Output of a DFT surrogate (not first-principles results):

Within ML-r2SCAN+U, Mg2CrO4Cl in Pbcm is found to have a molecular-field ordering temperature of 16 K.

RbLaCl6 in P-31c was studied in ML-HSE, where its estimated minimum direct band gap equals 4.6 eV.

P4/nmm Bi2OS2(001) on C2/c Y2SiO5(20-1) was studied in ML-r2SCAN+rVV10, where its interfacial dipole shift equals 0.5 eV.

BaBi4Si3O13 in P63, No. 173 was studied in ML-r²SCAN, where its elastic tensor component C12 equals 40 GPa.

Within ML-r²SCAN, AlMn2Ir5 in Immm, No. 71 is found to have a cohesive energy of 6.1 eV per atom.

Within ML-r2SCAN+U+rVV10 shifted to the HSE06 gap, Fe(OLi)Cl in C2/m, No. 12 is found to have a zero-frequency electronic refractive index of 1.8.

Ti4C2AlSe in P-6m2, No. 187 was studied in ML-r²SCAN, where its intensity reflection coefficient at 650 nm equals 48 %.

HfVRu2 in P4/mmm was studied in ML-r²SCAN, where its intensity reflection coefficient at 650 nm equals 58 %.